Formula  Symmetry  Method  Remark  Highest zone-center phonon [cm-1]
Ag2HgGeS4  I-4  ML-r2SCANh  without LO-TO splitting  380
KCu2RuBr8  P-1  ML-r2SCAN+rVV10  without LO-TO splitting  264